Surrogate-model predictions

| compound | symmetry | system | functional | remark | result |
|---|---|---|---|---|---|
| α-quartz SiO2 | - | N_i defect next to P occupying one Si site | surrogate HSE06 | shallow levels aren't counted | ε(0/-2) referenced to the valence band edge 6.94 eV |
| wurtzite GaN | - | one As atom in place of a host N atom adjacent to the Lu_Ga substitutional defect | ML-HSE06 | shallow levels aren't counted | transition level above valence band (+4/+2) 0.02 eV |
| hafnon, HfSiO4 | - | Sr on Hf's site next to interstitial Na | estimated HSE06 | shallow levels aren't counted | ε(-1/-3) − E_V 6.92 eV |
| monoclinic HfO2 | - | Be interstitial beside N in place of one O atom | surrogate HSE06 | shallow levels aren't counted | E(+6/+5) − E_VBM 0.99 eV |
| beta-Si3N4 | - | complex of the Hf-on-Si substitution and the Na-on-Si substitution at nearest-neighbour separation | ML-HSE06 | - | fixed-charge binding energy (q = -3) 0.34 eV |
| wurtzite BeO | P63mc | Cu substituting for Be next to the Be vacancy | ML-estimated HSE06 | shallow levels aren't counted | +1/0 level relative to the VBM 1.04 eV |
| 3C-SiC | - | S_Si-F_i pair | ML-estimated HSE06 | - | binding energy (positive if they attract) (Fermi level at mid-gap) 1.39 eV |
| Al2O3 | - | Cr(i), q = +2, θ-phase | ML-HSE06 | - | migration barrier 0.75 eV |
| hexagonal La2O3 | - | C in place of one La atom next to Te in place of one O atom | estimated HSE06 | - | binding energy of the pair in charge state +1 2.37 eV |
| crystalline InGaZnO4, with Ga and Zn ordered in rows | - | In_Ga-Co_i complex | ML-predicted HSE06 | shallow levels aren't counted | E(+3/+2) − E_VBM 0.3 eV |
| rutile SnO2 | - | nearest-neighbour configuration of the Sn monovacancy and the As_Sn substitutional defect | estimated HSE06 | - | binding energy, neutral complex from neutral partners 2.34 eV |
| ZB GaAs | - | interstitial F atom as a nearest neighbour of a single Al atom replacing Ga | ML-predicted HSE06 | shallow levels aren't counted | ε(+1/-1) − E_V 0.22 eV |
| diamond | - | Sb_i [+1] | surrogate r2SCAN | - | diffusion barrier 5.73 eV |
| Hf0.5Zr0.5O2 in hafnia's polar orthorhombic form, with Hf and Zr in alternate (001) planes | - | chromium interstitial beside aluminum substituting for zirconium | ML-predicted HSE06 | - | association energy for Al_Zr(-1) + Cr_i(+4) → Al_Zr–Cr_i(+3) 2.14 eV |
| bixbyite In2O3 | - | Ti_In-N_i pair | ML-estimated HSE06 | shallow levels aren't counted | transition level above valence band (+2/+1) 1.59 eV |
| monoclinic ZrO2 | - | nearest-neighbour pair of the Li interstitial and the Y_Zr substitutional defect | estimated HSE06 | shallow levels aren't counted | +1/0 level relative to the VBM 0.34 eV |
| B1 MgO | - | Li interstitial paired with a N interstitial | ML-estimated HSE06 | shallow levels aren't counted | thermodynamic +4/+3 level above the valence band 0.05 eV |
| bulk 2H-WSe2 | - | Ca on W's site next to Ca on W's site | surrogate HSE06 | shallow levels aren't counted | E(-1/-2) − E_VBM 0.91 eV |
| wurtzite ZnO | - | nearest-neighbor pair of an extra, interstitial H atom and interstitial Cu | estimated HSE06 | shallow levels aren't counted | +2/0 level relative to the VBM 2.46 eV |
| germanium | - | As_Ge-Pd_Ge complex | ML-estimated HSE06 | shallow levels aren't counted | 0/-1 level below the conduction band minimum 0.34 eV |
| NiSi2 | - | substitutional Ga on the Si sublattice diffusing with a Si vacancy, fluorite-type | surrogate r2SCAN | - | rate-limiting migration barrier 1.72 eV |
| sinoite (Si2N2O) | - | vacancy of O next to interstitial H | ML-predicted HSE06 | - | binding energy of the complex formed via v_O(0) + H_i(-1) → v_O–H_i(-1) 0.91 eV |
| β-Ga2O3 | C2/m | In on Ga's site next to Li on Ga's site | ML-estimated HSE06 | - | binding energy for E_F pinned at the conduction band's bottom 0.04 eV |
| GeO2 | P3121 | C interstitial, q = +2, α-quartz | surrogate r2SCAN | - | rate-limiting migration barrier 1.38 eV |